Surrogate-model predictions

Formula	Functional	Remark	Ideal work of separation [J/m^2]
Re(0001) on Y-ended YB2(0001) (aluminium diboride structure)	estimated r2SCAN+rVV10	this method has passed no lab check, and failed one on pairs that react	3.4
Fm-3m Th(100) on Pnma Ni2Si(100)	estimated r2SCAN+rVV10	-	4
Pm-3m SrMg(111) on Pm-3m KMgH3(110)	estimated r2SCAN+rVV10	this method failed a lab check: work of separation	0.7
rhombohedral RbNdSe₂(0001) grown on cubic barium fluoride (110)	estimated r2SCAN+rVV10	-	0.3
cubic zirconium carbide (100) grown on monoclinic magnesium tungstate (111̄)	estimated r2SCAN+rVV10	this method failed a lab check: work of separation	1.5
NaTl-type LiGa(110) grown on tetragonal tungsten disilicide (101)	estimated r2SCAN+rVV10	-	1.9
bcc chromium(111) grown on cubic strontium oxide (100)	estimated r2SCAN+rVV10	this method failed a lab check: work of separation	1.7
titanium aluminide (101) on dimolybdenum carbide (110) (ζ-Fe2N structure)	estimated r2SCAN+rVV10	this method has passed no lab check, and failed one on pairs that react	3.9
hexagonal magnesium telluride (112̄0) grown on tetragonal strontium orthotitanate (001)	estimated r2SCAN+rVV10	-	0.7
F-43m ScNiSb(110) on I-42d CuAlTe2(110)	estimated r2SCAN+rVV10	-	1.7
P63/mmc NiSb(10-11) on Pm-3m TmIn3(110)	estimated r2SCAN+rVV10	-	2.3
cubic nickel monoaluminide (110) grown on perovskite potassium magnesium hydride (110)	estimated r2SCAN+rVV10	this method failed a lab check: work of separation	1.3
tetragonal palladium sulfide (101) grown on fluorite calcium fluoride (110)	estimated r2SCAN+rVV10	-	0.5
Na(110) on ZrO2(001) (baddeleyite structure)	estimated r2SCAN+rVV10	this method failed a lab check: a work of adhesion's change between two substrates	0.8
C2/m CoGe(001) on Fm-3m RbF(100)	estimated r2SCAN+rVV10	this method failed a lab check: work of separation	0.7
cubic Mo₃Ge(111) grown on orthorhombic indium monosulfide (101)	estimated r2SCAN+rVV10	this method failed a lab check: work of separation	2.5
cubic ScPt₃(110) grown on orthorhombic nickel monosilicide (001)	estimated r2SCAN+rVV10	-	4.2
cubic trivanadium silicide (110) grown on L12 trinickel silicide (110)	estimated r2SCAN+rVV10	-	6.2
hexagonal vanadium aluminum carbide (101̄0) grown on hexagonal BaAg₅(101̄0)	estimated r2SCAN+rVV10	-	1.5
hexagonal tungsten mononitride (101̄2) grown on cubic gallium arsenide (100)	estimated r2SCAN+rVV10	this method failed a lab check: work of separation	3.2
hexagonal Pt₂B(0001) grown on cubic titanium nitride (100)	estimated r2SCAN+rVV10	-	2.2
hexagonal Ti₂InN(0001) grown on cubic lanthanum nitride (100)	estimated r2SCAN+rVV10	this method failed a lab check: work of separation	2.3
Im-3m Nb(100) on Pna21 ZnSiN2(100)	estimated r2SCAN+rVV10	this method failed a lab check: work of separation	2.9
rock-salt potassium iodide (100) grown on orthorhombic antiperovskite Sr₃SiO(010)	estimated r2SCAN+rVV10	-	0.5